Output of a DFT surrogate for known or invented materials (not first-principles results).

1. TbMgIn [I4/mmm]: ML-DFT-r2SCAN rigidity modulus 38.0 GPa
2. LaBiSbI3 [Amm2]: ML-r2SCAN+rVV10 electron effective mass m* 0.28 m0
3. largely disordered Ir3Zr on amorphous Al2O3: ML-DFT-r2SCAN (remark: a learned potential made the glass; this method failed a lab check) Φm,eff 4.47 eV
4. Ga2Cu2HfTe4 [C222]: ML-r2SCAN+rVV10 electron effective mass m* 0.44 m0
5. Fd-3m LaRu2(100) on Fm-3m Au(111): ML-r2SCAN+rVV10 (remark: this method failed a lab check) interfacial work of separation 2.94 J m⁻²
6. Nd3SbSe3 [R3c]: ML-r2SCAN+D4 (remark: 4f levels left out) predicted band gap 0.70 eV
7. Sc3AlC3 [Pnma], (101) slab: ML-r2SCAN+D4 workfunction 3.15 eV
8. Sr2Ti7BiN2O15 [Pmm2]: ML-DFT-r2SCAN predicted band gap 0.06 eV
9. copper barium tin selenide (BaCu2SnSe4) [I222]: ML-r2SCAN+rVV10 electron effective mass m* 0.44 m0
10. Cd2GeS4 [I-42m], neutral vacant S site, S-rich chemical potentials: ML-DFT-r2SCAN E_f 2.07 eV
11. Zr6IrMg2 [P-62m]: ML-DFT-r2SCAN incompressibility 90 GPa
12. single-layer PdSe2 on a Mo(100) electrode: ML-r2SCAN+rVV10 unrelaxed W_sep 5.46 J m⁻²
13. single-layer WSSe (S side down) on a Ru(10-11) electrode: ML-r2SCAN+rVV10 unrelaxed W_sep 1.58 J m⁻²
14. amorphous Si58B29Y13 oxynitride with 13% N: ML-DFT-r2SCAN (remark: a learned potential made the glass) static k value 5.83
15. SrPdTl [Pnma], single Tl ↔ Pd site swap, charge: 0: ML-DFT-r2SCAN formation energy of a close antisite pair 0.96 eV
16. BaMgS2 [P21/c]: ML-GW (G0W0 from r2SCAN) predicted band gap 4.46 eV
17. CoNiPd4Mn3 [Amm2]: ML-DFT-PBEsol incompressibility 175 GPa
18. Cs2GaFeTe4 [C2], (100) slab: ML-DFT-r2SCAN surface energy per unit area 0.11 J m⁻²
19. neodymium diantimonide (NdSb2) [Cmce], single Nd ↔ Sb site swap, charge: 0: ML-r2SCAN+rVV10 formation energy of a close antisite pair 2.49 eV
20. cubic Ir(100)/cubic PtP2(100) Schottky contact: ML-r2SCAN+rVV10 with HSE06 band edges (remark: this method failed a lab check) electron barrier height 1.06 eV
21. LaSbS3 [P63mc]: ML-DFT-r2SCAN mh* 0.85 m0
22. TbV5Tc2Mo4 [P63/mmc], (10-10) slab: ML-DFT-r2SCAN workfunction 3.78 eV
23. Ba2Sb [Fm-3m]: ML-DFT-r2SCAN (remark: without LO-TO splitting) highest optical phonon frequency at Γ 105 cm-1
24. Al3Ti4 [R-3m], (0001) slab: ML-DFT-r2SCAN workfunction 4.18 eV
25. lithium aluminum selenide (LiAlSe2) [P-4m2]: ML-DFT-r2SCAN static dielectric constant ε0 7.0
26. SnSi2O6 [C2/c]: ML-DFT-r2SCAN (remark: without LO-TO splitting) highest optical phonon frequency at Γ 1112 cm-1
27. As21Ge4Se43Te32 glass: ML-r2SCAN+D3 (remark: a learned potential made the glass) energy of formation 0.02 eV atom⁻¹
28. orthorhombic ZnSb(100) covered by tetragonal AlInP2(100) [zincblende (110)]: ML-r2SCAN+rVV10 with HSE06 band edges ΔEv (AlInP2 relative to ZnSb) -0.98 eV
29. Ba(110) deposited on TiC(001) (rock salt structure): ML-r2SCAN+rVV10 (remark: this method failed a lab check) interfacial work of separation 1.36 J m⁻²
30. SbH4SnSb7 [P21]: ML-r2SCAN+rVV10 predicted band gap 0.63 eV
31. GaSi2LiF8 [P2/m], (001) slab: ML-DFT-r2SCAN ionization potential 6.50 eV
32. BaMgHgF6 [C2/c], (112) slab, from the bulk band edges: ML-r2SCAN+U ionization potential 7.83 eV